# Neural-network predictions for possibly hypothetical materials

Sr4TiGe3O12 (Im-3m) was studied in ML-r2SCAN, where its modulus of elasticity in shear equals 129 GPa. Within ML-r2SCAN, Zn6TiGeS8 (No. 216) is found to have a modulus of elasticity in shear of 23.0 GPa. CoCu3PtRh3 (No. 13) was studied in ML-LDA, where its modulus of elasticity in shear equals 95 GPa. Y2Pd4GaSi3 (No. 115) was studied in ML-r2SCAN, where its modulus of elasticity in shear equals 44.3 GPa. Tb2MgNiO6 (No. 14) was studied in ML-r2SCAN+U, where its modulus of elasticity in shear equals 95 GPa. Ba31TcTe16S32 (No. 1) was studied in ML-r2SCAN+rVV10, where its modulus of elasticity in shear equals 16.4 GPa. BeCdSn2As2 (P63mc) was studied in ML-r2SCAN, where its modulus of elasticity in shear equals 29.7 GPa. Sc2Rh9Cd (No. 123) was studied in ML-r2SCAN, where its modulus of elasticity in shear equals 87 GPa. Within ML-PBEsol, NbRuGa (No. 189) is found to have a modulus of elasticity in shear of 89 GPa. SrSc2N3 (P-3m1) was studied in ML-r2SCAN, where its modulus of elasticity in shear equals 94 GPa. Within ML-r2SCAN, Be8HgCd7Si16As32 (I-4) is found to have a modulus of elasticity in shear of 46.2 GPa. Within ML-r2SCAN, SnBa2O7 (I41) is found to have a modulus of elasticity in shear of 28.6 GPa. Within ML-r2SCAN+U, LiTlNi3Pb4F18 (P42nm) is found to have a modulus of elasticity in shear of 25.1 GPa. Within ML-r2SCAN, Fr2Cs4H3 (Pmna) is found to have a modulus of elasticity in shear of 3.73 GPa. Na8La2Ge2N4O5 (No. 2) was studied in ML-r2SCAN, where its modulus of elasticity in shear equals 36.0 GPa. NbCa2B4 (No. 71) was studied in ML-r2SCAN, where its modulus of elasticity in shear equals 76 GPa.